Calculated results with some random noise added

GaSb-I, defect pair of a vacant gallium site and beryllium on the gallium site by approximate HSE06 hybrid DFT → pair binding energy for (Be_Ga–Vac_Ga)^2- from Be_Ga^1- + Vac_Ga^1- (positive means attraction) -0.19 eV
wurtzite AlN, defect pair of sulfur on the nitrogen site and hafnium on the aluminum site by approximate HSE06 hybrid DFT → pair binding energy for (Hf_Al–S_N)^2+ from Hf_Al^1+ + S_N^1+ (positive means attraction) -0.48 eV
cubic Y2O3 (Ia-3), defect pair of a vacant yttrium site and silicon on the yttrium site by approximate HSE06 hybrid DFT (remark: the host may rearrange around Si_Y–v_Y(+1)) → (1+/2-) transition level above the valence band 1.84 eV
alpha-Al2O3 (R-3c), defect pair of hydrogen at an interstitial site and carbon on the oxygen site by approximate HSE06 hybrid DFT → pair binding energy for neutral pair from neutral constituents (positive means attraction) 5.03 eV
ordered Hf0.5Zr0.5O2 (Pc), defect pair of yttrium on the zirconium site and gallium on the hafnium site, ordered alloy structure by approximate HSE06 hybrid DFT (remark: Ga_Hf–Y_Zr(-4) can rearrange into a lower defect; some electrons of Ga_Hf–Y_Zr(-4) may be the host's own; the host may rearrange around Ga_Hf–Y_Zr(-4)) → (2-/4-) transition level above the valence band 5.56 eV
O2 Ti1 (I41/amd), interstitial tin (Sn_i) diffusion, anatase, q=+4 by approximate HSE06 hybrid DFT (remark: In r2SCAN a form with the displaced host atom further from the guest, or the host further rearranged, lies up to 0.2 eV below the lowest compact form) → 3D migration barrier 1.71 eV
Hf1 O2 (P21/c), interstitial palladium (Pd_i) diffusion, monoclinic, q=0 by approximate r2SCAN meta-GGA → migration energy in the (1 0 0) plane 2.02 eV
zinc-blende GaAs (F-43m), C on As's site next to Te on As's site by approximate HSE06 hybrid DFT → pair binding energy for neutral pair from neutral constituents (positive means attraction) 1.4 eV